Surrogate-model predictions

With ML-estimated HSE, we obtain for N on Te's site next to Sb on Zn's site in ZnTe in F-43m an association energy for N_Te′ + Sb_Zn^{×} ⇌ (N_Te-Sb_Zn)′ (positive means attraction) of 0.46 eV. Calculations on Cd on Si's site next to interstitial Cu in alpha-quartz SiO2 in P3221 with estimated HSE yield an association energy for neutral pair from neutral constituents (positive means attraction) of 7.28 eV. With surrogate HSE, we obtain for Al on the Ga site adjacent to O on the As site in zinc-blende gallium arsenide in #216 (remark: shallow levels aren't counted) a (-/+) thermodynamic transition level below the conduction band edge of 0.46 eV. With estimated HSE, we obtain for Au on a lattice site adjacent to Zr on a lattice site in silicon-I an association energy for neutral pair from neutral constituents (positive means attraction) of 0.71 eV. With surrogate HSE, we obtain for Be on Al's site next to Ti on La's site in rhombohedral LaAlO3 in R-3c an association energy for Be_Al′ + Ti_La^{×} ⇌ (Be_Al-Ti_La)′ (positive means attraction) of 0.15 eV. Calculations on In on the Ga site adjacent to the Cu interstitial in beta-gallium oxide in #12 with estimated HSE yield an association energy for In_Ga^{×} + Cu_i^{•} ⇌ (In_Ga-Cu_i)^{•} (positive means attraction) of 0.04 eV. Calculations on In on Zr's site next to a vacancy of Hf in HfZrO4 in Pc (an ordered alloy) with estimated HSE (remark: shallow levels aren't counted) yield a (-/0) thermodynamic transition level above the valence band edge of 1.05 eV. With ML-predicted HSE, we obtain for Br on O's site next to N on O's site in HfO2 in Pca21 an association energy for Fermi level at the host's own trapped hole's level (positive means attraction) of -1.32 eV. Calculations on interstitial Ni (Ni_i) diffusion in zinc-blende indium phosphide (neutral) with surrogate r²SCAN yield a migration barrier of 0.76 eV. With ML-HSE, we obtain for F on a lattice site adjacent to N on a lattice site in diamond-cubic germanium in #227 (remark: shallow levels aren't counted) a (0/+) thermodynamic transition level above the valence band edge of 0.53 eV. With ML-estimated HSE, we obtain for a Ge vacancy defect adjacent to the Cr interstitial in zinc-blende SiGe in #216 (an ordered alloy) an association energy for neutral pair from neutral constituents (positive means attraction) of 2.83 eV. Calculations on an O vacancy defect adjacent to the Ni interstitial in rutile germanium dioxide with ML-estimated HSE (remark: shallow levels aren't counted) yield a (+/2+) thermodynamic transition level above the valence band edge of 2.06 eV.